Values estimated by a neural network

[ML-r²SCAN+rVV10] TiN(001) on CuAlO2(01−12) (delafossite structure) (remark: this method failed a lab check): work of separation = 1.09 J m-2
[ML-RPBE] Pd₂ReBe (P4/mmm), (001) facet: Cl adsorption energy (RPBE) = -1.25 eV
[ML-DFT (r2SCAN)] Pd₂Ni₃Au₃ (Immm): plasma energy = 4.95 eV
[ML-r²SCAN+rVV10] glassy B₆₅N₁₇H₉C₉ (mass density 2.025 g cm⁻³) (remark: a learned potential made the glass): energy of formation = -0.15 eV per atom
[ML-DFT (r2SCAN)] FeGaSiO₅ (Cmc2₁), (110) facet: IP = 6.80 eV
[ML-DFT (r2SCAN)] TiTa₄O₈ (P6₃/mmc): ΔHf = -2.75 eV per atom
[ML-DFT (r2SCAN)] ScMgPd₆ (P4/mmm), Mg–Pd antisite pair, charge: 0: swap energy ΔE_swap for two nearby atoms = 0.47 eV
[ML-HSE06 with spin–orbit coupling] In₀.₃₇₅Al₀.₄₃₇₅Ga₀.₁₈₇₅P/ZnTe₀.₁₂₅Se₀.₈₇₅ heterojunction, (001) orientation, at the in-plane lattice constant of GaAs (remark: this method failed a lab check): valence band offset Ev(In₀.₃₇₅Al₀.₄₃₇₅Ga₀.₁₈₇₅P) − Ev(ZnSe₀.₈₇₅Te₀.₁₂₅) = -0.03 eV
[ML-DFT (r2SCAN)] Ni₂Au₃Pt (P6₃/mmc), (112̄0) facet: WF = 5.06 eV
[ML-hybrid DFT (HSE06)] Na₂Ba₆Mn₂P₂O₁₇ (P6₃/mmc): estimated electronic band gap = 3.45 eV
[ML-DD-RSH-CAM] Cu₆TaNbTe₈ (Pbca), vacant Te site (VTe) (remark: further charges may be stable): (0/+) level relative to the valence band maximum = 0.66 eV
[ML-r²SCAN+rVV10 with HSE06 band edges] lanthanum yttrium oxide (100) with a rhodium (111) overlayer (remark: this method failed a lab check): n-type Schottky barrier = 3.25 eV
[ML-r²SCAN and r²SCAN+rVV10] NiSnO₃ (R3̄): electronic dielectric constant = 4.50
[ML-DFT (r2SCAN)] Ni₃Pt₂Ga₄ (P3m1): bulk elastic modulus = 176 GPa
[ML-DFT (r2SCAN)] Ca6TiO8 (Fm-3m): shear modulus G = 77 GPa
[ML-DFT (r2SCAN)] MnCN₂ (R3̄m): isotropic average of the lattice thermal conductivity tensor at room temperature without isotopic disorder (phonon Boltzmann equation, r2SCAN meta-GGA) = 9.1 W m-1 K-1
[ML-hybrid DFT (HSE06)] Mg3Hg2Te5 (I-4m2), (1110) surface, from the bulk band edges: IP = 5.75 eV
[ML-DD-RSH-CAM] Zn₂ScTi₂NbO₁₀ (Pbcm), H interstitial (Hᵢ) (remark: further charges may be stable): (0/+) level relative to the valence band maximum = 4.51 eV
[ML-r²SCAN+U+rVV10 and HSE06] PdMoTeO₆ (P2₁2₁2): static dielectric constant ε0 = 14.1
[ML-r²SCAN+rVV10] orthorhombic perovskite-type yttrium orthoaluminate (100) with a gallium (010) overlayer (remark: this method failed a lab check): work of separation = 1.06 J m-2
[ML-r²SCAN+rVV10 with HSE06 band edges] HfPdSn (100) grown on gallium arsenide (100): valence band offset Ev(HfPdSn) − Ev(GaAs) = 0.16 eV
[ML-r²SCAN+rVV10 with HSE06 band edges] calcium dialuminate (111̄) with a titanium silicon carbide (0001) overlayer (remark: this method failed a lab check): n-type Schottky barrier = 0.95 eV
[ML-DFT (r2SCAN)] crystalline Zr₃HfC₄/amorphous alumina (remark: a learned potential made the glass; this method failed a lab check): effective work function = 4.50 eV
[ML-HSE06 with spin–orbit coupling] Hg₀.₅₆₂₅Zn₀.₃₇₅Mg₀.₀₆₂₅S₀.₆₂₅Se₀.₁₂₅Te₀.₂₅/In₀.₂₅Al₀.₆₈₇₅Ga₀.₀₆₂₅As heterojunction, (001) orientation, at the in-plane lattice constant of GaAs (remark: this method failed a lab check): conduction band offset Ec(In₀.₂₅Al₀.₆₈₇₅Ga₀.₀₆₂₅As) − Ec(Hg₀.₅₆₂₅Zn₀.₃₇₅Mg₀.₀₆₂₅S₀.₆₂₅Se₀.₁₂₅Te₀.₂₅) = 1.09 eV
[ML-DFT (r2SCAN)] glassy Si₆₀W₄₀ (mass density 2.558 g cm⁻³) (remark: a learned potential made the glass): static dielectric constant ε0 = 18.6
[ML-DFT (r2SCAN)] RaCaLa₂NbAs₅ (I4/mmm): estimated electronic band gap = 0.00 eV
[ML-r²SCAN+rVV10] ordered SnS₀.₂Te₀.₈ (I4mm), (110) facet: γ_surf = 0.31 J m-2
[ML-DFT (r2SCAN)] MgIn2SnAs4 (I-42m), (001) surface: γ_surf = 0.75 J m-2
[an ML model of a dielectric-dependent hybrid with spin–orbit coupling] Ca₀.₅Ba₀.₅HfO₃/LaSc₀.₅Al₀.₅O₃ heterojunction, (001) orientation, at the in-plane lattice constant of PbSnO₃ (remark: this method failed a lab check): valence band offset Ev(Ba₀.₅Ca₀.₅HfO₃) − Ev(LaAl₀.₅Sc₀.₅O₃) = -0.53 eV
[ML-r²SCAN+rVV10] Bi₂SbS₄Cl (C2/m): effective mass (holes) = 0.77 m_0
[ML-DFT (r2SCAN)] Y₃Al₁₁ (Immm), (101) facet: WF = 4.06 eV
[ML-r²SCAN+rVV10 with HSE06 band edges] Fd-3m Mg2GeO4(110) on I4/mmm Bi2O2Se(103): valence band offset Ev(Mg₂GeO₄) − Ev(Bi₂O₂Se) = -2.30 eV